Within ML-r2SCAN+rVV10, AuNb2S6 in C2/m is found to have an inverse volume compressibility of 35 GPa.
C$_{12}$H$_{12}$Pd$_2$N$_2$O$_{10}$ in P-1, triclinic was studied in ML-r2SCAN+rVV10, where its inverse volume compressibility equals 20 GPa.
ZnPtCr in Cmcm, orthorhombic was studied in ML-r2SCAN, where its inverse volume compressibility equals 156 GPa.
Within ML-r2SCAN, YRh$_2$SiPb in I4mm, tetragonal is found to have an inverse volume compressibility of 117 GPa.
Cs3LuSb2O6 in I4/mmm was studied in ML-r2SCAN+U, where its inverse volume compressibility equals 36 GPa.
Within ML-r2SCAN, Ag$_2$Co$_3$Ga$_4$Mn$_2$Sr in R3m, rhombohedral is found to have an inverse volume compressibility of 85 GPa.
Within ML-r2SCAN, Eu$_3$B$_2$P$_4$Ir$_6$Pt$_{17}$ in P2/m, monoclinic is found to have an inverse volume compressibility of 213 GPa.
Zn$_2$Ag$_2$LaBa in P-3m1, trigonal was studied in ML-r2SCAN, where its inverse volume compressibility equals 42 GPa.
BiZn$_3$Pt$_4$Sr$_2$ in P-4m2, tetragonal was studied in ML-r2SCAN, where its inverse volume compressibility equals 94 GPa.
Within ML-r2SCAN, SnIr$_4$Sr$_2$Sb$_3$ in P-4m2, tetragonal is found to have an inverse volume compressibility of 122 GPa.
ZnAuTa$_2$ in I4/mmm, tetragonal was studied in ML-r2SCAN, where its inverse volume compressibility equals 191 GPa.
Within ML-r2SCAN, RhIr$_{36}$Mo$_{28}$V$_7$Ca in P3m1, trigonal is found to have an inverse volume compressibility of 310 GPa.
Sr$_3$GaO$_3$P in P-1, triclinic was studied in ML-r2SCAN, where its inverse volume compressibility equals 66 GPa.
Within ML-r2SCAN, SnPd$_2$Sr$_2$ in C2/c, monoclinic is found to have an inverse volume compressibility of 56 GPa.
Within ML-r2SCAN, Al$_3$IrY$_3$Ge$_2$ in P-62m, hexagonal is found to have an inverse volume compressibility of 103 GPa.
Within ML-r2SCAN, In$_4$MgBa$_5$ in P4/mmm, tetragonal is found to have an inverse volume compressibility of 22 GPa.
WV$_{12}$Ge$_3$ in Pmmm, orthorhombic was studied in ML-r2SCAN, where its inverse volume compressibility equals 203 GPa.
Within ML-r2SCAN, Lu$_2$O$_2$Te in I4/mmm, tetragonal is found to have an inverse volume compressibility of 91 GPa.
VAuSn4 in P4/mcc was studied in ML-r2SCAN, where its inverse volume compressibility equals 71 GPa.
W$_3$Mo$_{10}$SnNi in Imm2, orthorhombic was studied in ML-r2SCAN, where its inverse volume compressibility equals 265 GPa.
LiCd7 in Fm-3m was studied in ML-r2SCAN, where its inverse volume compressibility equals 49 GPa.
La$_6$P$_2$TeSe$_3$ in C2/m, monoclinic was studied in ML-r2SCAN+rVV10, where its inverse volume compressibility equals 73 GPa.
Ag$_3$Ga$_2$Al$_3$Sc$_9$ in I2$_1$2$_1$2$_1$, orthorhombic was studied in ML-r2SCAN, where its inverse volume compressibility equals 79 GPa.
MoTa$_3$Zr$_2$ in R-3m, rhombohedral was studied in ML-r2SCAN, where its inverse volume compressibility equals 166 GPa.